Output of a DFT surrogate

monoclinic MoNV$_{2}$ (No. 12) | ML-r2SCAN | elastic constant (C44): 119.2 GPa
VNi3 (Cmcm) | ML-r2SCAN | bulk over shear modulus: 2.44